# Output of a DFT surrogate for materials that may not exist (not calculations)

We ran ML-r²SCAN on a (010)-oriented surface of Ca$_2$HfS$_4$ (calcium hafnium sulfide) (space group Pbam) and found that its predicted surface bandgap E$_g$ is 1.74 eV. We ran ML-r²SCAN on Cu$_5$In$_2$S$_7$ (copper indium sulfide) (space group C2) and found that its logarithmic derivative of the magnetic moment with respect to volume is 2.09. We ran ML-r2SCAN shifted to the HSE06 gap on ordered AlAs$_{0.5}$P$_{0.5}$ (space group P-4m2) and found that its ideal solar cell efficiency η (thickness L = 0.5 μm, direct absorption) is 5.5 %. We ran ML-r²SCAN on the Y-Ti-Co-Zn compound Y$_3$Ti$_3$Co$_2$Zn (space group P-62m) and found that its inverse volume compressibility is 78 GPa. When YTeCl (space group Pnma) is calculated with ML-r²SCAN, the tensile modulus is 42.0 GPa. We ran ML-r2SCAN+rVV10 on Y$_4$Ag$_4$Sb$_2$IrSe$_2$ (space group P2/m) and found that its reflectance at 633 nm is 38.8 %. We ran ML-r²SCAN on LaInO2 (space group R-3m) and found that its universal anisotropic index is 2.20. We ran ML-r2SCAN+rVV10 and r2SCAN on CsAgSe (cesium silver selenide) (space group P4/nmm) and found that its polaron mass for electrons is 0.245 m_0. We ran ML-r²SCAN on the La-Cu-Al compound La$_3$CuAl$_4$ (space group Pmmn) and found that its current spin polarisation P is 6 %. We ran ML-r²SCAN on the Nb-Co-Au compound Nb$_2$Co$_2$Au (space group P4/mbm) and found that its sound velocity v$_T$ (shear mode) is 2.88 km s⁻¹. We ran ML-r²SCAN on Th$_2$Ge$_3$Sb (space group P-1) and found that its L* value is 77.7. We ran ML-r2SCAN+rVV10 shifted to the HSE06 gap on BaBrF (space group P4/nmm) and found that its n(589 nm) is 1.79. When Ti$_2$CuGe (titanium copper germanide) (space group Pmma) is calculated with ML-r²SCAN, the mass per unit volume is 6.42 g cm⁻³. When BaMoO4 (space group I41/a) is calculated with ML-r²SCAN, the vibrational free energy at 298 K is 24 meV/atom. We ran ML-r²SCAN on IrSi$_2$Pt$_6$ (space group C2/m) and found that its DOS at E$_F$ is 0.450 per eV per atom. We ran ML-r²SCAN on the In-V-Ti compound In$_2$VTi (space group P4/mmm) and found that its interband part of Im ε(ω) at a photon energy of 2 eV is 21.1.